Surrogate-model predictions

## SiC (F-43m), O migration by the vacancy mechanism, 3C, on C's site, paired with a vacancy of C, charge +1
ML-r2SCAN results
migration barrier: 4.15 eV

## zincite (ZnO), one S atom in place of a host O atom with the Al-on-Zn substitution as its nearest neighbour
surrogate HSE06 results
charge-neutral pair binding energy: -0.33 eV

## monoclinic HfO2, nearest-neighbor pair of phosphorus replacing an oxygen atom and aluminum in place of one hafnium atom
ML-predicted HSE06 results
binding energy of the +6 complex: 3.74 eV

## SiGe, ordered as zinc blende (the real alloy is random), O replacing a Ge atom next to O substituting for Si
ML-HSE06 results
binding energy in the neutral charge state: 2.37 eV

## HfSiO4 (I41/amd), nearest-neighbor pair of lanthanum substituting for hafnium and iron on the silicon site
ML-predicted HSE06 results
energy released by the reaction Fe_Si(+1) + La_Hf(-1) → Fe_Si–La_Hf(0): 0.64 eV

## alpha-SnO (P4/nmm), Ta_Sn-Be_i complex
estimated HSE06 results
remark: shallow levels aren't counted
CBM-referenced depth of ε(+3/+1): 0.04 eV

## diamond cubic Si (Fd-3m), Ag occupying one Si site adjacent to substitutional Sn on the Si site
ML-HSE06 results
binding energy (positive if they attract) (Ag_Si(-1) + Sn_Si(0) → Ag_Si–Sn_Si(-1)): 0.31 eV

## rutile GeO2, As_O substitutional defect in the first coordination shell of an interstitial Li atom
ML-HSE06 results
remark: shallow levels aren't counted
thermodynamic charge transition level (+1/0) from the valence band: 1.87 eV

## β-Ga2O3, H atom at an interstitial site beside an extra, interstitial C atom
ML-estimated HSE06 results
binding energy (positive if they attract) (between neutral defects): 0.78 eV

## GaAs, -3 state of Fe(Ga) diffusing via V(Ga), zinc-blende
ML-HSE06 results
migration barrier: 1.99 eV

## beta-Si3N4, nearest-neighbour configuration of In substituting for Si and substitutional Na on the Si site
ML-predicted HSE06 results
remark: shallow levels aren't counted
transition level below conduction band (+1/0): 5.46 eV

## anatase TiO2 (I41/amd), nearest-neighbour pair of interstitial K and the O vacancy
ML-predicted HSE06 results
binding energy (positive if they attract) (Fermi level at mid-gap): -0.1 eV

## h-BN, 1NN complex of one Y atom in place of a host B atom with one C atom in place of a host N atom
estimated HSE06 results
binding energy (positive if they attract) (C_N(0) + Y_B(+1) → C_N–Y_B(+1)): 1.02 eV

## zinc-blende CdTe (F-43m), interstitial hydrogen beside carbon replacing a cadmium atom
ML-predicted HSE06 results
charge-neutral pair binding energy: 1.57 eV

## Hf0.5Zr0.5O2 in hafnia's polar orthorhombic form, with Hf and Zr in alternate (001) planes, O on the Zr site next to a Na interstitial
ML-HSE06 results
binding energy of the complex formed via O_Zr(-4) + Na_i(+1) → O_Zr–Na_i(-3): 2.06 eV

## ZnTe, interstitial Mn atoms in the +3 charge state, zinc-blende
estimated r2SCAN results
energy barrier for diffusion (excluding formation): 0.85 eV

## 2H-AlN, Mn_Al-Al_i complex
estimated HSE06 results
remark: shallow levels aren't counted
(-1/-2) level measured from the valence band maximum: 5.59 eV

## zinc-blende AlAs, Cl on As's site next to interstitial Cr
surrogate HSE06 results
fixed-charge binding energy (q = +3): -0.56 eV

## MgO (Fm-3m), complex of substitutional strontium on the magnesium sublattice and an extra, interstitial beryllium atom
estimated HSE06 results
Fermi-level-dependent binding energy at the valence band's top: -0.09 eV

## cubic BAs (F-43m), first-neighbour pair formed by one C atom in place of a host As atom and O at a site normally held by As
surrogate HSE06 results
remark: shallow levels aren't counted
transition level below conduction band (-1/-2): 0.06 eV

## Y2O3, diffusing F interstitials in charge state +1, bixbyite
estimated HSE06 results
energy barrier for diffusion (excluding formation): 2.39 eV

## C (Fd-3m), S_C-Sc_C complex
estimated HSE06 results
pair binding energy at total charge +1: 3.33 eV

## In2O3 (Ia-3), diffusing Nb interstitials in the +5 charge state, bixbyite
ML-HSE06 results
migration enthalpy: 1.54 eV

## rhombohedral LaAlO3, P on O's site next to interstitial Co
ML-estimated HSE06 results
remark: shallow levels aren't counted
thermodynamic charge transition level (-1/-2) from the valence band: 5.16 eV

## ZrO2, Fe in interstitial configuration carrying total charge 0, tetragonal
surrogate r2SCAN results
activation energy for migration: 1.46 eV

## orthorhombic Si2N2O, vacancy on the Si site beside Be substituting for Si
ML-estimated HSE06 results
remark: shallow levels aren't counted
transition level above valence band (-2/-4): 3.62 eV

## wurtzite GaN (P63mc), interstitial Ni beside B substituting for Ga
surrogate HSE06 results
remark: shallow levels aren't counted
ε(+1/0) − E_V: 1.93 eV

## NiSi2, S_Si–V_Si complex, fluorite-type
surrogate r2SCAN results
migration barrier: 1.49 eV

## alpha-Al2O3 (R-3c), nearest-neighbor pair of a vacancy on the Al site and the Al vacancy
estimated HSE06 results
binding energy with the Fermi level at the conduction band's bottom: -2.18 eV

## rutile SnO2, Fe_Sn-V_O pair
surrogate HSE06 results
remark: shallow levels aren't counted
+3/+2 transition level relative to the CBM (downward): 2.75 eV

## bulk 2H-WS2, Hf on W's site next to Zr on W's site
estimated HSE06 results
binding energy when E_F lies at the conduction band's bottom: -1.78 eV

## ceria (CeO2) (Fm-3m), first-neighbour pair formed by substitutional O on the Ce site and a single Sn atom replacing Ce
ML-estimated HSE06 results
fixed-charge binding energy (q = 0): 0.43 eV